Predictions of a model fitted to DFT for known or invented materials (not simulated directly):

ML-r²SCAN+rVV10 and r²SCAN gives monoclinic HgSi2Te2Se in Pc, #7 a piezoelectric stress coefficient e33 maximized over crystal orientation of 0.3 C m⁻². ML-r²SCAN+rVV10 and r²SCAN predicts that orthorhombic ordered Mg0.5Cd0.5Te in Amm2, #38 has a piezoelectric stress coefficient e33 maximized over crystal orientation of 0.1 C m⁻².